Values estimated by a neural network (not calculations)

We ran ML-HSE06 + SOC on In0.375Ga0.625As/Al0.75Ga0.25As0.875P0.125 on GaP(110) (remark: this method failed a lab check) and found that its conduction band offset ΔEc (positive if lower in In0.375Ga0.625As) is 0.16 eV.
We ran ML-r2SCAN+rVV10 on the (102) surface of ZnGa2GeC4 in I-42m and found that its IP is 4.82 eV.
When rhombohedral TcCu2Br6 in R-3, #148 is calculated with ML-r2SCAN+rVV10, the me* is 2.27 m_e.
We ran ML-r2SCAN+rVV10 with HSE06 band edges on Ti(0001) on ZrO2(101) (tetragonal zirconia structure) and found that its electron Schottky barrier is 1.14 eV.